Predictions of a model fitted to DFT (not calculations):

| Crystal | Space group | Case | Theory | Migration energy barrier [eV] |
|---|---|---|---|---|
| Mg2La5GeB2 | P4/mbm | La migration by the interstitial mechanism, path: the easiest | ML-r2SCAN on a learned potential's paths | 0.22 |
| PtLa | #194 | diffusion of interstitial Pt, path: the easiest | ML-r2SCAN on a learned potential's paths | 0.81 |
| lithium thioindate | #122 | v$_{Li}$ migration, ion charge: 1, path: the easiest | ML-HSE06 on a learned potential's paths | 0.84 |
| MnTl$_2$ | #140 | v$_{Mn}$ migration, path: the easiest | ML-r2SCAN on a learned potential's paths | 0.74 |
| Tb15Sc2Te6Br9O33 | C2/m | Br migration by the interstitial mechanism, charge: -1, path: the easiest | ML-r2SCAN on a learned potential's paths | 0.82 |
| KHf$_9$Zr$_2$N$_{15}$ | #62 | v$_{N}$ migration, ion charge: -3, path: the easiest | ML-HSE06 on a learned potential's paths | 1.68 |
| SmAuAl4 | Cmcm | Al migration by the interstitial mechanism, path: the easiest | ML-r2SCAN on a learned potential's paths | 0.42 |
| dysprosium orthoferrite | #221 | v$_{Dy}$ migration, ion charge: 3, path: the easiest | ML-r2SCAN+U on a learned potential's paths | 2.87 |
| GaAl$_4$N$_5$ | #9 | v$_{Al}$ migration, ion charge: 2, path: the easiest | ML-r2SCAN on a learned potential's paths | 2.15 |
| La2Sc3Ti3Zn4Ir6 | Cm | Ti migration by the interstitial mechanism, path: the easiest | ML-r2SCAN on a learned potential's paths | 0.74 |
| AlTiN$_2$ | #123 | v$_{N}$ migration, path: the easiest | ML-r2SCAN on a learned potential's paths | 2.77 |
| Zr$_4$CoAg | #124 | v$_{Ag}$ migration, path: the easiest | ML-r2SCAN on a learned potential's paths | 0.70 |
| neodymium vanadate | #63 | Va$_{Nd}$ migration, ion charge: 3, path: the easiest | ML-r2SCAN on a learned potential's paths | 2.05 |
| Ba$_2$CuO$_3$ | #71 | v$_{O}$ migration, ion charge: -2, path: the easiest | ML-r2SCAN on a learned potential's paths | 1.10 |
| Ru$_2$Sn | #140 | v$_{Ru}$ migration, path: the easiest | ML-r2SCAN on a learned potential's paths | 1.81 |
| NaFeTi$_3$O$_8$ | #8 | v$_{O}$ migration, ion charge: -2, path: the easiest | ML-r2SCAN+rVV10 on a learned potential's paths | 0.73 |
| Sc$_3$Mn$_3$Rh$_7$Au$_{16}$ | #84 | diffusion of interstitial Au, path: the easiest | ML-r2SCAN on a learned potential's paths | 0.35 |
| Li2Pd(OH)6 | P-3 | H migration by the vacancy mechanism, charge: 2, path: the easiest | ML-HSE06 on a learned potential's paths | 0.82 |
| tin monosulfide | #62 | v$_{Sn}$ migration, ion charge: 2, path: the easiest | ML-r2SCAN+rVV10 on a learned potential's paths | 0.84 |
| Sr$_3$B(CN$_2$)$_2$F$_5$ | #8 | v$_{F}$ migration, ion charge: -1, path: the easiest | ML-r2SCAN on a learned potential's paths | 0.57 |
| Sc3Ir4Sn | R-3m | Ir migration by the interstitial mechanism, path: the easiest | ML-r2SCAN on a learned potential's paths | 0.55 |
| Nb$_4$GeC$_3$ | #194 | v$_{C}$ migration, path: the easiest | ML-r2SCAN on a learned potential's paths | 2.60 |
| La$_3$LuBeS$_7$ | #173 | v$_{S}$ migration, ion charge: -2, path: the easiest | ML-r2SCAN+rVV10 on a learned potential's paths | 1.11 |
| MoWSe$_4$ | #162 | v$_{Se}$ migration, path: the easiest | ML-r2SCAN+U on a learned potential's paths | 1.67 |
| Ba4ZrAs4 | P42/nmc | As migration by the interstitial mechanism, path: the easiest | ML-r2SCAN+rVV10 on a learned potential's paths | 0.65 |
| magnesium molybdate | #13 | v$_{Mg}$ migration, ion charge: 2, path: the easiest | ML-r2SCAN on a learned potential's paths | 1.58 |
| 1T-palladium ditelluride | - | v$_{Te}$ migration, path: the easiest | ML-r2SCAN+rVV10 on a learned potential's paths | 0.85 |
| RbGeP | Cm | Rb migration by the vacancy mechanism, charge: 2, path: the easiest | ML-HSE06 on a learned potential's paths | 0.34 |
| bismuth(III) oxide | #166 | v$_{O}$ migration, ion charge: -2, path: the easiest | ML-HSE06 on a learned potential's paths | 0.58 |
| As2O3 | R-3m | As migration by the vacancy mechanism, charge: 3, path: the easiest | ML-HSE06 on a learned potential's paths | 0.79 |
| ScNb | #221 | diffusion of interstitial Nb, path: the easiest | ML-r2SCAN on a learned potential's paths | 0.28 |
| MgHgTe2 | R3m | Mg migration by the vacancy mechanism, charge: 2, path: the easiest | ML-r2SCAN+rVV10 on a learned potential's paths | 0.83 |